Machine-learning estimates, not calculations

estimated HSE06 predicts that Fe on Ga's site next to Ga on As's site in zinc-blende GaAs [F-43m] has a binding energy of the complex for Fe_Ga′ + Ga_As′ ⇌ (Fe_Ga-Ga_As)′′ (positive if bound) of 0.27 eV. surrogate HSE06 gives a Ti–Lu defect pair (Ti_B–Lu_B) in h-boron nitride [P6_3/mmc, #194] a binding energy of the complex for n-type limit, EF = Ec (positive if bound) of 0.73 eV. surrogate HSE06 predicts that a Sn–In defect pair (Sn_Si–In_Si) in sinoite (disilicon dinitride oxide) has a binding energy of the complex for In_Si′ + Sn_Si′′ ⇌ (In_Si-Sn_Si)′′′ (positive if bound) of -1.02 eV. estimated HSE06 predicts that a N–C defect pair (N_O–C_La) in hexagonal lanthanum oxide (remark: shallow levels aren't counted) has a (4-/2-) transition level above the valence band of 4.33 eV. surrogate HSE06 predicts that a Sc–N defect pair (Sc_C–N_C) in diamond (carbon) has a binding energy of the complex for N_C^• + Sc_C^× ⇌ (N_C-Sc_C)^• (positive if bound) of 2.61 eV. estimated HSE06 predicts that a Si–Ca defect pair (Si_As–Ca_B) in cubic boron arsenide has a binding energy of the complex for neutral pair from neutral constituents (positive if bound) of 1.17 eV. ML-estimated HSE06 predicts that a substitutional vanadium impurity at the Si site adjacent to a substitutional Au impurity at the C site in 4H-silicon carbide has a binding energy of the complex for Au_C^× + vanadium_Si^× ⇌ (Au_C-vanadium_Si)^× (positive if bound) of 1.82 eV. surrogate HSE06 gives a Li–Ti defect pair (Li_i–Ti_Al) in corundum (alumina) a binding energy of the complex for neutral pair from neutral constituents (positive if bound) of 2.76 eV. surrogate HSE06 gives Si on O's site next to interstitial F in monoclinic ZrO2 [P21/c] (remark: shallow levels aren't counted) a (0/+) donor level above the valence band of 3.21 eV. ML-predicted HSE06 predicts that a Sr–Li defect pair (Sr_Hf–Li_Hf) in HZO [Pc, #7] (ordered alloy structure) (remark: shallow levels aren't counted) has a (3-/-) transition level above the valence band of 1.65 eV. ML-predicted HSE06 predicts that a vacancy–Sn defect pair (V_Ti–Sn_Ti) in rutile titanium dioxide has a binding energy of the complex for Sn_Ti^× + V_Ti^× ⇌ (Sn_Ti-V_Ti)^× (positive if bound) of 0.03 eV. surrogate r²SCAN predicts that interstitial Pd diffusion in zinc-blende aluminum arsenide [F-43m, #216] (net charge 0) has a migration barrier of 0.44 eV. surrogate HSE06 gives an Y–Ca defect pair (Y_Ga–Ca_Ga) in wurtzite gallium nitride a binding energy of the complex for p-type limit, EF = Ev (positive if bound) of 0.07 eV. estimated HSE06 gives Ta on Hf's site next to W on Hf's site in HfO2 [Pca21] a binding energy of the complex for Ta_Hf′ + W_Hf′′′ ⇌ (Ta_Hf-W_Hf)′′′′ (positive if bound) of 0.31 eV. ML-estimated HSE06 predicts that the vanadium interstitial adjacent to the Na interstitial in quartz (silica) [P3_221, #154] (remark: shallow levels aren't counted) has an acceptor ionization energy (-/0) of 7.59 eV. ML-HSE06 gives a Ga–Be defect pair (Ga_Si–Be_Hf) in hafnium silicate [I4_1/amd, #141] a binding energy of the complex for neutral pair from neutral constituents (positive if bound) of 1.38 eV.